Estimated by a model fitted to DFT

* monoclinic ZrO2, complex of a vacancy on the Zr sublattice and C substituting for O at nearest-neighbour separation: estimated HSE06 binding energy (positive if they attract) (Fermi level at the host's own trapped hole's level) 2.64 eV
* sapphire (Al2O3), Li_Al substitution next to an aluminum vacancy: ML-predicted HSE06 binding energy (Fermi level at the valence band's top) 0.19 eV
* α-quartz SiO2, complex of a tin atom occupying a silicon site and a N_i interstitial: ML-HSE06 binding energy (positive if they attract) (Sn_Si(0) + N_i(+2) → Sn_Si–N_i(+2)) 0.42 eV
* wurtzite GaN, C_Ga-Cl_N complex: surrogate HSE06 (remark: shallow levels aren't counted) (+3/+1) level measured from the valence band maximum 2.17 eV
* monoclinic HfO2, tellurium atom occupying an oxygen site next to an Y_Hf substitution: ML-estimated HSE06 (remark: shallow levels aren't counted) transition level above valence band (-1/-3) 5.61 eV
* hexagonal BN, Ga substituting for B in the first coordination shell of a single Li atom replacing B: estimated HSE06 binding energy (positive if they attract) (Fermi level at the valence band's top) 0.98 eV
* 4H-SiC (P63mc), substitutional Cl on the C sublattice paired with a Cu interstitial: ML-predicted HSE06 (remark: shallow levels aren't counted) energy of the +2/+1 transition above the valence band top 2.21 eV
* rutile GeO2 (P42/mnm), Si-on-O substitution and the Se-on-O substitution on neighbouring sites: surrogate HSE06 (remark: shallow levels aren't counted) 0/-1 charge-state transition energy above the VBM 3.09 eV
* zinc-blende InP, complex of a Ga atom occupying a P site and a vacant In site: ML-estimated HSE06 binding energy (positive if they attract) (Ga_P(+2) + v_In(0) + h⁺ → Ga_P–v_In(+3)) 3.63 eV
* In2O3, W(i) carrying total charge +2, bixbyite: ML-predicted r2SCAN migration barrier 1.7 eV
* BeO, interstitially diffusing N, q = +1, wurtzite: ML-predicted r2SCAN migration enthalpy 2.27 eV
* wurtzite ZnO, extra, interstitial C atom paired with a F interstitial: ML-HSE06 (remark: shallow levels aren't counted) +1/0 charge-state transition energy above the VBM 1.82 eV
* zircon-type hafnium silicate, vanadium interstitial adjacent to silicon-site boron: estimated HSE (remark: shallow levels aren't counted) ε(+/0) − Ev 4.41 eV
* wurtzite AlN (P63mc), Mo_Al-Sc_Al complex: surrogate HSE06 (remark: shallow levels aren't counted) ε(-1/-2) referenced to the valence band edge 5.47 eV
* bulk 2H-MoS2, Nb substituting for Mo directly beside Zn occupying one Mo site: ML-predicted HSE06 energy lowering upon pairing, Nb_Mo(-1) + Zn_Mo(-1) → Nb_Mo–Zn_Mo(-2) -0.3 eV
* silicon, Pd on the Si site next to a S atom occupying a Si site: ML-estimated HSE06 binding energy (Fermi level at the conduction band's bottom) 1.48 eV
* beta-Ga2O3 (C2/m), Zn_Ga substitution paired with interstitial C: surrogate HSE06 (remark: shallow levels aren't counted) 0/-1 level, VBM-referenced 3.83 eV
* crystalline InGaZnO4, with Ga and Zn ordered in rows, zinc in place of one gallium atom beside phosphorus in place of one oxygen atom: ML-HSE06 pair binding energy for a Fermi level at the valence band's top 2.58 eV
* HfZrO4 (Pc), P-on-O substitution immediately neighbouring W on the Zr sublattice, an ordered alloy: ML-estimated HSE06 binding energy (positive if they attract) (between neutral defects) 2.27 eV